Machine-learning estimates for materials that may not exist (not first-principles results)

- MgTe/Hg0.5625Zn0.4375Te on CdTe(001): ML-HSE06 with spin–orbit coupling (remark: this method failed a lab check) conduction-band offset (second layer minus the first layer) -1.49 eV
- In₀.₃₁₂₅Al₀.₆₈₇₅As₀.₃₁₂₅P₀.₆₈₇₅/InGaAs (18.75% In) interface, coherently strained to (110)-oriented Ge: ML-HSE06 with spin–orbit coupling (remark: this method failed a lab check) conduction-band offset (second layer minus the first layer) -0.24 eV
- GaAsSb (37.5% Sb)/Hg₀.₁₈₇₅Zn₀.₈₁₂₅Se₀.₈₇₅Te₀.₁₂₅ interface, coherently strained to (001)-oriented ZnTe: ML-HSE06 with spin–orbit coupling (remark: this method failed a lab check) conduction-band offset (second layer minus the first layer) 0.09 eV
- Zn0.1875Cd0.125Mg0.6875S/Zn0.1875Mg0.8125S0.5625Se0.4375 on Zn0.3125Mg0.6875Se(001): ML-HSE06 with spin–orbit coupling (remark: this method failed a lab check) conduction-band offset (second layer minus the first layer) 0.14 eV
- InAlAs (50% In)/In₀.₆₈₇₅Ga₀.₃₁₂₅As₀.₁₈₇₅P₀.₈₁₂₅ interface, coherently strained to (001)-oriented InP: ML-HSE06 with spin–orbit coupling (remark: this method failed a lab check) conduction-band offset (second layer minus the first layer) -0.24 eV
- AlP/In0.3125Al0.6875As on AlSb(001): ML-HSE06 with spin–orbit coupling (remark: this method failed a lab check) conduction-band offset (second layer minus the first layer) 0.42 eV
- InGaP (93.75% In)/HgZnSe (56.25% Hg) interface, coherently strained to (001)-oriented InP: ML-HSE06 with spin–orbit coupling (remark: this method failed a lab check) conduction-band offset (second layer minus the first layer) -0.69 eV
- In0.125Ga0.875As0.125Sb0.875/In0.6875Al0.3125As0.5Sb0.5 on InP(001): ML-HSE06 with spin–orbit coupling (remark: this method failed a lab check) conduction-band offset (second layer minus the first layer) -0.15 eV